Rough figures, taken from calculations and perturbed at random

HfO2 in Pca21, substitutional yttrium on the hafnium sublattice beside carbon on the oxygen site by approximate HSE06 → thermodynamic 0/-1 level above the valence band 2.68 eV
silicon, Al occupying one Si site immediately neighbouring the O interstitial by approximate HSE06 → ε(+1/-1) above the valence band maximum 0.81 eV